Estimates, from a fitted model

For each compound: ML-estimated Debye temperature θ_D [K]; ML-estimated rigidity modulus [gigapascals]; ML-estimated enthalpy of formation ΔH_f [eV/atom]
P2SiSe5 172 10.0 -0.27
NbSe0.73Te1.27 (P-3m1, #164) 181 23.7 -0.65
SrSbP 249 24.5 -0.79
NdP3 328 38.7 -0.91
TaTiAl 346 68 -0.30
Co5P2 448 76 -0.45
Ni5.25Fe0.75Mo6C 460 114 -0.12
NbSe1.92S0.08 223 26.6 -0.98